A machine-learned model estimated all of the following values to approximate the stated functional; they are not calculations or measurements. Some random noise has been added.

System: the Pt interstitial at the interface of NiGa on Si (001) (remark: an idealized interface); functional: ML-estimated r2SCAN; solute segregation energy (energy with the dopant at its preferred interface site less that with it in the semiconductor): about -2.3 eV.
Our ML-estimated r2SCAN+rVV10 estimate of the relaxed work of separation (cost per unit area of detaching the film, with the impurity on the more favourable face) for the Os (0001)/CaF2 (111) interface after the addition of Si at 5.6 atoms per nm² (remark: this method failed a lab check: a work of adhesion's change between two substrates) is 0.1 J/m^2.
The ML-estimated r2SCAN prediction for the interface segregation energy (lowest-energy interface site minus semiconductor bulk site) of Sn on the Si sublattice in the interfacial region of Ni5Ga3/Si (001) (remark: an idealized interface) is about -0.4 eV.
Within the ML-estimated HSE06 approximation, the binding energy E$_b$ (positive if bound) for neutral pair from neutral constituents for a carbon–chromium defect pair (C$_{\mathrm{i}}$–Cr$_{\mathrm{Si}}$) in zinc-blende SiGe (long-range-ordered alloy) takes the value about 2.4 eV.
Note that the ML-estimated r2SCAN relaxed film-substrate work of separation for a film of In (101) on LaGaO3 (120) with 9.5e14 atoms/cm² of O at the interface (remark: not checked against measurements) is 1.03 J/m^2.
